Estimated by a model fitted to DFT

With ML-predicted HSE06 hybrid DFT, we obtain for a defect pair of chromium in an interstitial position and a tin substitutional in cubic diamond (C) a binding energy (positive if they attract) (between neutral defects) of 1.32 eV.
Calculations on a defect pair of hydrogen in an interstitial position and yttrium substituting for gallium in zinc blende GaAs with ML-estimated HSE06 hybrid DFT yield a binding energy (positive if they attract) (Y_Ga(0) + H_i(-1) → Y_Ga–H_i(-1)) of 0.36 eV.
With ML-HSE06 hybrid DFT, we obtain for a defect pair of zirconium substituting for carbon and boron substituting for carbon in 4H-SiC a binding energy (positive if they attract) (B_C(-1) + Zr_C(+2) → B_C–Zr_C(+1)) of 1.43 eV.
Calculations on a defect pair of carbon in an interstitial position and beryllium substituting for zinc in zinc blende ZnTe with ML-HSE06 hybrid DFT yield a binding energy (positive if they attract) (Be_Zn(0) + C_i(0) → Be_Zn–C_i(0)) of 0.58 eV.
Calculations on a defect pair of sulfur substituting for oxygen and niobium substituting for aluminum in θ-Al$_{2}$O$_{3}$ with ML-estimated HSE06 hybrid DFT yield a binding energy (positive if they attract) (Fermi level at the valence band's top) of -1.58 eV.
With ML-predicted HSE06 hybrid DFT, we obtain for a defect pair of a nitrogen vacancy and tellurium substituting for nitrogen in wurtzite GaN a binding energy (positive if they attract) (Te_N(+1) + v_N(+1) → Te_N–v_N(+2)) of 0.29 eV.
With ML-HSE06 hybrid DFT, we obtain for a zirconium–oxygen divacancy in monoclinic ZrO$_{2}$ a binding energy (positive if they attract) (v_O(+2) + v_Zr(-4) → v_O–v_Zr(-2)) of 3.08 eV.
With estimated HSE06 hybrid DFT, we obtain for a defect pair of zinc substituting for molybdenum and oxygen substituting for sulfur in molybdenite (MoS$_{2}$) [P6$_{3}$/mmc, No. 194] a binding energy (positive if they attract) (Fermi level at the conduction band's bottom) of 0.24 eV.
Calculations on a defect pair of niobium substituting for hafnium and carbon substituting for hafnium in monoclinic HfO$_{2}$ [P2$_{1}$/c, No. 14] with ML-predicted HSE06 hybrid DFT yield a binding energy (positive if they attract) (C_Hf(+3) + Nb_Hf(+1) → C_Hf–Nb_Hf(+4)) of -0.07 eV.
Calculations on a defect pair of lithium in an interstitial position and lithium in an interstitial position in alpha-quartz SiO$_{2}$ with estimated HSE06 hybrid DFT yield a binding energy (positive if they attract) (between neutral defects) of 3.75 eV.
With ML-estimated HSE06 hybrid DFT, we obtain for a defect pair of beryllium substituting for zinc and arsenic substituting for oxygen in indium gallium zinc oxide (InGaZnO$_{4}$) [P2/m, No. 10] (an ordered alloy) a binding energy (positive if they attract) (between neutral defects) of 0.59 eV.
Calculations on a defect pair of nickel in an interstitial position and tellurium substituting for oxygen in ceria (CeO$_{2}$) with surrogate HSE06 hybrid DFT yield a binding energy (positive if they attract) (Te_O(-2) + Ni_i(0) → Te_O–Ni_i(-2)) of 0.82 eV.
With ML-HSE06 hybrid DFT, we obtain for a defect pair of silicon substituting for cadmium and gallium substituting for cadmium in zinc blende CdTe a binding energy (positive if they attract) (between neutral defects) of 0.21 eV.
With surrogate HSE06 hybrid DFT, we obtain for a defect pair of iron in an interstitial position and carbon substituting for zinc in wurtzite ZnO [P6$_{3}$mc, No. 186] a binding energy (positive if they attract) (Fermi level at mid-gap) of 0.39 eV.
With estimated HSE06 hybrid DFT, we obtain for a defect pair of sodium in an interstitial position and an arsenic-on-boron antisite in cubic BAs [F$\bar{4}$3m, No. 216] a binding energy (positive if they attract) (As_B(+2) + Na_i(+1) → As_B–Na_i(+3)) of -0.97 eV.
With estimated HSE06 hybrid DFT, we obtain for a defect pair of lithium in an interstitial position and carbon substituting for nitrogen in wurtzite AlN [P6$_{3}$mc, No. 186] a binding energy (positive if they attract) (between neutral defects) of 4.9 eV.